Learned estimates of DFT results for known or invented materials (not first-principles results).

compound & theory & remark & Schottky barrier Φn [eV] \\
\hline
ErGa3/β-Ga2O3(-201) interface & ML-r2SCAN with HSE06 band edges & this method failed a lab check; 4f levels left out & -0.23 \\